Surrogate-model predictions

ML-predicted r2SCAN+rVV10 run on orthorhombic SrSn(111) on hexagonal YCu5(11-21) finished: interface separation energy = 1.7 J/m²
ML-predicted r2SCAN+rVV10 run on Os(0001) on AlF3(01−12) (rhombohedral trifluoride structure) (remark: this method failed a lab check: a work of adhesion's change between two substrates) finished: work of interfacial separation per unit area = 0.5 J/m²
ML-predicted r2SCAN+rVV10 run on I4/mmm NbPd3(001) on Aem2 Bi2TeO5(100) (remark: this method failed a lab check: work of separation) finished: interface separation energy = 2.4 J/m²
ML-predicted r2SCAN+rVV10 run on Pm-3m YbHg(111) on Pmmn RuB2(100) finished: interface separation energy = 2.4 J/m²
ML-predicted r2SCAN+rVV10 run on trigonal Sb2Te(0001) on cubic BN(110) (remark: this method failed a lab check: work of separation) finished: interface separation energy = 0.4 J/m²
ML-predicted r2SCAN+rVV10 run on P6222 TaGe2(10-10) on I-42d CuInS2(101) (remark: this method failed a lab check: work of separation) finished: interface separation energy = 1.6 J/m²
ML-predicted r2SCAN+rVV10 run on hexagonal Ta2GaC(0001) on orthorhombic CaBr2(010) (remark: this method failed a lab check: work of separation) finished: interface separation energy = 0.9 J/m²
ML-predicted r2SCAN+rVV10 run on tetragonal TiAl3(101) on cubic Pt(100) finished: interface separation energy = 5.2 J/m²
ML-predicted r2SCAN+rVV10 run on Fm-3m Ac(100) on Pm-3m SrTiO3(100) (remark: this method failed a lab check: work of separation) finished: interface separation energy = 2.7 J/m²
ML-predicted r2SCAN+rVV10 run on Cu3Au(111)/anti-CdI2-type Ta2C(01−11) (remark: this method has passed no lab check, and failed one on pairs that react) finished: work of interfacial separation per unit area = 3.1 J/m²
ML-predicted r2SCAN+rVV10 run on RuAl(110)/ilmenite-type MgTiO3(0001) (remark: this method failed a lab check: a work of adhesion's change between two substrates) finished: work of interfacial separation per unit area = 0.9 J/m²
ML-predicted r2SCAN+rVV10 run on trigonal Co2AlSi2(0001) on hexagonal TaS2(0001) finished: interface separation energy = 1 J/m²
ML-predicted r2SCAN+rVV10 run on cubic Al(100) on orthorhombic Rb2Se3(010) (remark: this method failed a lab check: work of separation) finished: interface separation energy = 0.4 J/m²
ML-predicted r2SCAN+rVV10 run on Fm-3m PbTe(110) on F-43m ScPdSb(110) finished: interface separation energy = 1.6 J/m²
ML-predicted r2SCAN+rVV10 run on monoclinic TaSb2(001) on tetragonal BaO2(110) (remark: this method failed a lab check: work of separation) finished: interface separation energy = 3.8 J/m²
ML-predicted r2SCAN+rVV10 run on hexagonal Ru(10-11) on hexagonal AlB2(0001) finished: interface separation energy = 5.5 J/m²
ML-predicted r2SCAN+rVV10 run on cubic ZrRu(110) on hexagonal TaSi2(0001) finished: interface separation energy = 4.3 J/m²
ML-predicted r2SCAN+rVV10 run on monoclinic MoO2(100) on hexagonal MoSe2(0001) (remark: this method failed a lab check: work of separation) finished: interface separation energy = 0.5 J/m²
ML-predicted r2SCAN+rVV10 run on R-3m SrSn2As2(0001) on Pm-3n Nb3Sn(111) finished: interface separation energy = 2.2 J/m²
ML-predicted r2SCAN+rVV10 run on trigonal TiS2(0001) on trigonal Nd2O2Se(0001) finished: interface separation energy = 0.6 J/m²
ML-predicted r2SCAN+rVV10 run on tetragonal Ba2ZrO4(001) on cubic SrTiO3(100) finished: interface separation energy = 1.2 J/m²
ML-predicted r2SCAN+rVV10 run on orthorhombic ZnSb(001) on trigonal MgI2(01-11) finished: interface separation energy = 0.2 J/m²
ML-predicted r2SCAN+rVV10 run on hexagonal AuSn(0001) on hexagonal NbB2(10-11) finished: interface separation energy = 2 J/m²
ML-predicted r2SCAN+rVV10 run on orthorhombic ZrSi2(021) on hexagonal Ru(10-11) finished: interface separation energy = 4.8 J/m²
ML-predicted r2SCAN+rVV10 run on rhombohedral AgScO2(0001) on orthorhombic BaZnOS(010) finished: interface separation energy = 0.8 J/m²
ML-predicted r2SCAN+rVV10 run on cubic Ca3PN(110) on cubic SiGe(110) finished: interface separation energy = 1.3 J/m²
ML-predicted r2SCAN+rVV10 run on cubic ZrRu(110) on tetragonal Hf2Si(211) finished: interface separation energy = 4 J/m²
ML-predicted r2SCAN+rVV10 run on orthorhombic Cu3Al(100) on trigonal Sb2Te(0001) finished: interface separation energy = 1 J/m²
ML-predicted r2SCAN+rVV10 run on Pd(001) on RhSi(110) (FeSi structure) (remark: this method has passed no lab check, and failed one on pairs that react) finished: work of interfacial separation per unit area = 3.8 J/m²
ML-predicted r2SCAN+rVV10 run on Hf(0001)/fluorite-type BaF2(110) (remark: this method failed a lab check: a work of adhesion's change between two substrates) finished: work of interfacial separation per unit area = 0.8 J/m²
ML-predicted r2SCAN+rVV10 run on hexagonal Ti2GaN(0001) on hexagonal YCu5(0001) finished: interface separation energy = 4.6 J/m²
ML-predicted r2SCAN+rVV10 run on cubic Co2MnGe(110) on trigonal Ag2F(01-11) finished: interface separation energy = 2.1 J/m²